In place of calculations or measurements, all entries below give a machine-learned model's estimate of what the named method would yield. Some random noise has been added.

The surrogate r2SCAN value of the best-site segregation energy for substitutional Si on the Ge site at the interface between Co and Ge(110) (remark: an idealized interface) is about -0.30 eV.
The surrogate HSE06 functional places the attachment energy (one extra neutral interstitial joining a neutral cluster, positive if bound) for a cluster of three Ge substituted next to a vacancy in Si (Fd-3m) with interstitial Cr attached at about 2.88 eV.
With surrogate HSE06, the binding energy of the added interstitial for the complex formed when the O interstitial joins the dopant-decorated vacancy N4V in Si (remark: all defects neutral) is -1.5 eV.
Surrogate r2SCAN interface segregation energy (lowest-energy interface site minus semiconductor bulk site) for one Al atom in place of a host Si atom at the buried interface of PtIn2-covered Si(111) (remark: an idealized interface): -1.7 eV.
Our surrogate r2SCAN estimate of the interfacial segregation energy for Sb at a site normally held by Si at the interface between YCu5 and Si(001) (remark: an idealized interface) is -1.0 eV.
